Predictions of a model fitted to DFT for real and hypothetical materials (not calculations)

According to ML-HSE06 + spin-orbit coupling, the In0.6875Ga0.3125As0.0625P0.75Sb0.1875–HgxZn1−xTe (x = 0.25) heterointerface (substrate: GaSb(110)) (remark: this method failed a lab check) has a VBM of the first layer relative to the second layer of -0.02 eV.